Estimated by a model fitted to DFT

| Compound | Symmetry | Case | Method | Remark | Result |
|---|---|---|---|---|---|
| ordered crystalline IGZO | No. 10 | diffusion of interstitial silicon, charge state +2 | ML-hybrid DFT (HSE06) | - | migration barrier 1.29 eV |
| m-zirconium dioxide | - | niobium atom occupying a zirconium lattice site complexed with a magnesium atom occupying a zirconium lattice site | ML-hybrid DFT (HSE06) | - | pair binding energy (positive means attraction) for neutral defects 2.46 eV |
| monoclinic HfO2 | P21/c | Zr on Hf's site next to interstitial Hf | ML-predicted hybrid DFT (HSE06) | - | pair binding energy (positive means attraction) for (Zr(Hf)-Hfᵢ)⁺⁴ from Zr(Hf)⁰ + Hfᵢ⁺⁴ 0.22 eV |
| rutile SnO2 | P42/mnm | C on O's site next to N on O's site | estimated hybrid DFT (HSE06) | shallow levels aren't counted | transition level (+1/+3) below Ec 0.65 eV |
| hafnon (hafnium orthosilicate) | - | hydrogen interstitial defect complexed with a tin atom occupying a hafnium lattice site | ML-predicted hybrid DFT (HSE06) | - | pair binding energy (positive means attraction) for (Sn(Hf)-Hᵢ)⁻³ from Sn(Hf)⁻² + Hᵢ⁻¹ -0.29 eV |
| 4H-silicon carbide | - | sulfur atom occupying a carbon lattice site complexed with a gold atom occupying a carbon lattice site | surrogate hybrid DFT (HSE06) | shallow levels aren't counted | acceptor level (−1/0) above Ev 2.23 eV |
| cubic scandia | No. 206 | sulfur atom occupying an oxygen lattice site complexed with an aluminum atom occupying a scandium lattice site | ML-hybrid DFT (HSE06) | - | pair binding energy (positive means attraction) for EF at the CBM 0.8 eV |
| c-indium(III) oxide | - | indium monovacancy complexed with a selenium atom occupying an oxygen lattice site | ML-estimated hybrid DFT (HSE06) | - | pair binding energy (positive means attraction) for (Se(O)-V(In))⁺¹ from Se(O)⁺¹ + V(In)⁰ 4.87 eV |
| 2H-molybdenum disulphide | No. 194 | fluorine interstitial defect complexed with a silicon atom occupying a sulfur lattice site | surrogate hybrid DFT (HSE06) | - | pair binding energy (positive means attraction) for (Si(S)-Fᵢ)⁻² from Si(S)⁻¹ + Fᵢ⁻¹ -0.08 eV |
| rutile titania | No. 136 | manganese interstitial defect complexed with an aluminum atom occupying a titanium lattice site | ML-predicted hybrid DFT (HSE06) | shallow levels aren't counted | transition level (+3/+4) above Ev 0.25 eV |
| gallium(III) nitride | - | lithium atom occupying a gallium lattice site complexed with a hafnium atom occupying a gallium lattice site | ML-hybrid DFT (HSE06) | - | pair binding energy (positive means attraction) for neutral defects 3.36 eV |
| β-gallium(III) oxide | - | chromium interstitial defect complexed with a bromine atom occupying an oxygen lattice site | surrogate hybrid DFT (HSE06) | shallow levels aren't counted | triple donor level (+2/+3) above Ev 2.41 eV |